Machine-learning estimates, not calculations

With ML-estimated HSE06, we obtain for V$_\text{O}$-Mn$_\text{Sn}$ in rutile O$_{2}$Sn (P4$_{2}$/mnm, tetragonal) a binding energy E$_{b}$ (Mn$_\text{Sn}^{-}$ + V$_\text{O}^{+}$ -> (Mn$_\text{Sn}$–V$_\text{O}$)$^{0}$, energy cost of separating the pair) of 1.08 eV. With estimated HSE06, we obtain for Mg$_\text{Zn}$-K$_\text{In}$ in GaInO$_{4}$Zn (P2/m, monoclinic) (ordered alloy phase) a binding energy E$_{b}$ (K$_\text{In}^{2+}$ + Mg$_\text{Zn}^{0}$ -> (K$_\text{In}$–Mg$_\text{Zn}$)$^{2+}$, energy cost of separating the pair) of -0.02 eV. With ML-predicted HSE06, we obtain for Mn$_\text{i}$-Fe$_\text{i}$ in monoclinic HfO$_{2}$ a binding energy E$_{b}$ (Fermi level at the conduction band minimum, energy cost of separating the pair) of 0.3 eV. With ML-estimated HSE06, we obtain for N$_\text{i}$-Cl$_\text{C}$ in 4H-CSi a binding energy E$_{b}$ (Cl$_\text{C}^{2+}$ + N$_\text{i}^{-}$ -> (Cl$_\text{C}$–N$_\text{i}$)$^{+}$, energy cost of separating the pair) of 2.05 eV. Calculations on O on N's site next to interstitial Co in wurtzite GaN (P63mc) with ML-predicted HSE06 yield a binding energy E$_{b}$ (O$_\text{N}^{+}$ + Co$_\text{i}^{+}$ + 2 e⁻ -> (O$_\text{N}$–Co$_\text{i}$)$^{0}$, energy cost of separating the pair) of -0.07 eV. Calculations on Zr$_\text{Si}$-Zn$_\text{Si}$ in alpha-quartz O$_{2}$Si (P3$_{2}$21, trigonal) with ML-predicted HSE06 yield a binding energy E$_{b}$ (neutral pair from neutral constituents, energy cost of separating the pair) of 1.02 eV. With estimated HSE06, we obtain for Na$_\text{i}$-H$_\text{i}$ in Si-I a binding energy E$_{b}$ (H$_\text{i}^{+}$ + Na$_\text{i}^{+}$ -> (H$_\text{i}$–Na$_\text{i}$)$^{2+}$, energy cost of separating the pair) of -0.32 eV. With ML-predicted HSE06, we obtain for Co$_\text{i}$-Mg$_\text{C}$ in cubic diamond (C) a binding energy E$_{b}$ (Mg$_\text{C}^{-}$ + Co$_\text{i}^{+}$ -> (Mg$_\text{C}$–Co$_\text{i}$)$^{0}$, energy cost of separating the pair) of 3.24 eV. Calculations on Ti$_\text{Al}$-Sn$_\text{Al}$ in w-AlN with ML-HSE06 yield a binding energy E$_{b}$ (neutral pair from neutral constituents, energy cost of separating the pair) of 0.66 eV. With surrogate HSE06, we obtain for Al on Zr's site next to Cd on Hf's site in HfZrO4 (Pc) (an ordered alloy) a binding energy E$_{b}$ (Fermi level in the middle of the gap, energy cost of separating the pair) of -0.02 eV. Calculations on Ca$_\text{Al}$-C$_\text{La}$ in rhombohedral perovskite AlLaO$_{3}$ with ML-estimated HSE06 yield a binding energy E$_{b}$ (Fermi level in the middle of the gap, energy cost of separating the pair) of 1.06 eV. Calculations on Te on O's site next to Zn on In's site in bixbyite In2O3 (Ia-3) with ML-estimated HSE06 yield a binding energy E$_{b}$ (Fermi level in the middle of the gap, energy cost of separating the pair) of 1.99 eV.